Surrogate-model predictions

We ran ML-estimated r²SCAN+rVV10 on cubic Ir(111) grown on 1T'-MoTe2(001) and found that its work of separation W_sep is 1.6 J/m2.

When hexagonal Pt2Ge(10-11) grown on bcc V(100) is calculated with ML-estimated r²SCAN+rVV10, the work of separation W_sep is 4.84 J/m2.

When fcc Al(100) grown on L21 Co2FeAl(111) is calculated with ML-estimated r²SCAN+rVV10, the work of separation W_sep is 4.21 J/m2.

When hexagonal BaAg5(0001) grown on γ′-Cu3Al(001) is calculated with ML-estimated r²SCAN+rVV10, the work of separation W_sep is 2.21 J/m2.

When perovskite LaRhO3(110) grown on hexagonal MoS2(0001) is calculated with ML-estimated r²SCAN+rVV10, the work of separation W_sep is 0.9 J/m2.

We ran ML-estimated r²SCAN+rVV10 on cubic Fe3O4(110) grown on cubic MgAg(110) and found that its work of separation W_sep is 1.72 J/m2.

We ran ML-estimated r²SCAN+rVV10 on the interface between Sc(0001) and TiSi(110) (FeB structure) (remark: this method has passed no lab check, and failed one on pairs that react) and found that its work of separation W_sep is 2.91 J/m2.

When L12 ScRh3(110) grown on hexagonal Hf3Al3C5(0001) is calculated with ML-estimated r²SCAN+rVV10, the work of separation W_sep is 4.25 J/m2.